Q: What does ML-r2SCAN+rVV10 give for As2Se in P63/mmc, no. 194?
A: The shear elastic modulus is 24.7 GPa.

Task: estimate the ML-HSE06 result for interstitial H in MgSb2O6 in P-31m (remark: further charges may be stable).
Answer: (+/0) defect level above the top of the valence band 4.12 eV